ML-r²SCAN+rVV10 gives InSe2 [C2/m] (at 300 K) an off-diagonal contribution to lattice thermal conductivity in percent of 2.9.